Estimates, from a fitted model

// monoclinic AuCuS₄ [P2₁/m, no. 11]: ML-estimated band gap is 1.47 eV